These calculated values have been blurred a little, so none is exact

formula	symmetry	system	theory	remark	result
monoclinic HfO2	P21/c	S(O)-In(Hf) pair	approximate HSE06	a level of In_Hf–S_O may be missing	binding energy (positive if they attract) (Fermi level at the conduction band's bottom) 0.28 eV
alpha-Al2O3	R-3c	Zr(Al)-La(Al) pair	approximate HSE06	-	binding energy (positive if they attract) (La_Al(0) + Zr_Al(+1) → La_Al–Zr_Al(+1)) 0.46 eV